Output of a DFT surrogate for known or invented materials

Within ML-r2SCAN, Ti16Nb4AlZn3 (Imm2) is found to have a transverse sound speed of 2.86 km/s.